According to ML-r²SCAN, LaNi3Pd2 (P6/mmm) has a r.m.s. Fermi speed of 3.6 ×10⁵ m/s.